Machine-learning estimates, not calculations

compound	method	remark	work of separation [J/m²]
Fm-3m TiN(100) on P63/mcm Y5Ge3(10-10)	surrogate r²SCAN+rVV10	-	1.67
orthorhombic TiSi(001)/C11b TaNi₂(112) interface	surrogate r²SCAN+rVV10	-	4.15
cubic V₃Si(111)/L12 TmIn₃(111) interface	surrogate r²SCAN+rVV10	-	3.1
Fm-3m Cu(110) on Fm-3m PbS(100)	surrogate r²SCAN+rVV10	this method failed a lab check: work of separation	1.43
Au(111) deposited on HfSi(210)	surrogate r²SCAN+rVV10	this method has passed no lab check, and failed one on pairs that react	2.65
tetragonal Bi₂OS₂(001)/cubic Ge(110) interface	surrogate r²SCAN+rVV10	-	0.49
β-Ta₂N(101̄0)/tetragonal TiH₂(101) interface	surrogate r²SCAN+rVV10	-	3.11
cubic BaF₂(110)/rhombohedral RbDyO₂(101̄4) interface	surrogate r²SCAN+rVV10	-	0.59